Estimated by a model fitted to DFT

According to estimated r2SCAN+rVV10, a cubic ZnGa$_2$O$_4$(110)/tetragonal InGaAs$_2$(100) [zincblende (110)] stack has a work of separation W$_{sep}$ of 1.2 J/m².
At the estimated r2SCAN+rVV10 level, Pm-3m ScRh3(110) on Pm-3m HfRu(111) shows a work of separation W$_{sep}$ of 5 J/m².
According to estimated r2SCAN+rVV10, a cubic RuAl(110)/C15 NdMg$_2$(111) stack has a work of separation W$_{sep}$ of 3.1 J/m².
According to estimated r2SCAN+rVV10, a cubic Ge(110)/tetragonal Dy$_2$O$_2$Te(103) stack has a work of separation W$_{sep}$ of 1 J/m².
According to estimated r2SCAN+rVV10, an orthorhombic CaAg(001)/cubic ScAl$_3$(110) stack has a work of separation W$_{sep}$ of 1.9 J/m².
According to estimated r2SCAN+rVV10, InTaO$_4$(010) with an Al(111) overlayer (remark: this method failed a lab check: a work of adhesion's change between two substrates) has a work of separation W$_{sep}$ of 1.7 J/m².
According to estimated r2SCAN+rVV10, a monoclinic BiO$_2$(100)/rhombohedral CaPtF$_6$(01$\bar{1}$2) stack has a work of separation W$_{sep}$ of 0.3 J/m².
According to estimated r2SCAN+rVV10, a hexagonal Ti(10$\bar{1}$1)/monoclinic TaSe$_3$(10$\bar{1}$) stack has a work of separation W$_{sep}$ of 2.8 J/m².
According to estimated r2SCAN+rVV10, a tetragonal AuI(001)/cubic PbSe(110) stack has a work of separation W$_{sep}$ of 0.3 J/m².
At the estimated r2SCAN+rVV10 level, a tetragonal VNi$_3$(001)/SiO$_2$(001) (I$\bar{4}$2d) stack (remark: this method failed a lab check: work of separation) shows a work of separation W$_{sep}$ of 3.3 J/m².
At the estimated r2SCAN+rVV10 level, a monoclinic Ta$_6$S(10$\bar{1}$)/cubic ScB$_{12}$(110) stack shows a work of separation W$_{sep}$ of 4.9 J/m².
According to estimated r2SCAN+rVV10, a rock-salt LiF(100)/cubic MgS(100) stack has a work of separation W$_{sep}$ of 0.4 J/m².
At the estimated r2SCAN+rVV10 level, a cubic GaAs(110)/perovskite LaRhO$_3$(100) stack shows a work of separation W$_{sep}$ of 1.8 J/m².
At the estimated r2SCAN+rVV10 level, a monoclinic Ni$_3$Sn$_4$(100)/cubic BaMoO$_3$(100) stack shows a work of separation W$_{sep}$ of 1.9 J/m².
At the estimated r2SCAN+rVV10 level, Sr(111) on HfO2(110) (polar orthorhombic hafnia structure) (remark: this method failed a lab check: a work of adhesion's change between two substrates) shows a work of separation W$_{sep}$ of 1.5 J/m².
According to estimated r2SCAN+rVV10, a cubic TiC(100)/rhombohedral Ge$_4$As$_2$Te$_7$(0001) stack (remark: this method failed a lab check: work of separation) has a work of separation W$_{sep}$ of 0.5 J/m².
According to estimated r2SCAN+rVV10, a bcc V(100)/tetragonal V$_3$B$_2$(100) stack has a work of separation W$_{sep}$ of 5.7 J/m².
According to estimated r2SCAN+rVV10, a MAX-phase Ti$_2$GaN(0001)/monoclinic ZrTe$_3$(001) stack has a work of separation W$_{sep}$ of 2.4 J/m².
At the estimated r2SCAN+rVV10 level, a FeB-type ZrGe(001)/monoclinic HfS$_3$(001) stack (remark: this method failed a lab check: work of separation) shows a work of separation W$_{sep}$ of 1 J/m².
At the estimated r2SCAN+rVV10 level, a hexagonal Tm(0001)/monoclinic HfS$_3$(001) stack (remark: this method failed a lab check: work of separation) shows a work of separation W$_{sep}$ of 2.8 J/m².
At the estimated r2SCAN+rVV10 level, P4/nmm ZrSiSe(001) on Pnma Ca2SiO4(100) (remark: this method failed a lab check: work of separation) shows a work of separation W$_{sep}$ of 0.4 J/m².
At the estimated r2SCAN+rVV10 level, a tetragonal FeF$_2$(001)/tetragonal AgLaOS(001) stack shows a work of separation W$_{sep}$ of 0.9 J/m².
According to estimated r2SCAN+rVV10, a cubic Ir(110)/β-Mn-type Mo$_3$Al$_2$C(110) stack has a work of separation W$_{sep}$ of 5.8 J/m².